Estimates, from a fitted model

# ML-estimated volume per atom [Å³]; ML-estimated formation enthalpy [eV/atom]; ML-estimated Debye temperature [kelvins]; ML-estimated bulk modulus [GPa]; ML-estimated thermal conductivity [W/(m K)]
Sn4H5O2N3 = 14.66 -0.46 232 19.4 2.6
AgFe(SO4)2 = 12.48 -1.4 377 58 2.4
DyCu3H6O6Br3 = 12.81 -1.3 283 42.3 2.1
Sc3Al2 = 20.9 -0.48 425 80 6.2
triclinic O11H10N2 (space group No. 2) = 9.23 -0.65 299 15.4 1.5
Sr2NdOsO6 = 14.21 -2.7 380 136 2.1
LaCuB5O10 = 9.96 -2.7 601 121 4.5
tetragonal Ca2Ti(GeS4)2 (space group No. 100) = 22.4 -1.3 293 42.7 1.0
Pb2Ni = 21.4 -0.02 166 71 25
CoPIr2N2O5 = 12.31 -1.0 364 139 6.7
KZn2V3O10 = 14.11 -2.3 361 50 1.7
Zr3Bi = 23.2 -0.45 183 94 6.5
WS15Br4 = 26.5 -0.17 162 11.7 1.5
Na3Zn4P3H12O19 = 10.04 -1.8 402 45.4 1.2
Cr4Cu3As6O24 = 11.92 -1.6 446 85 3.9
Ba3V6As8O6 = 17.56 -1.6 304 79 2.9